Surrogate-model predictions

Within surrogate HSE06, a Cᵢ-Zn_{In} pair in c-In₂O₃ (remark: shallow levels aren't counted) is found to have a trap depth Ec − Et (+3/+1) of 0.26 eV.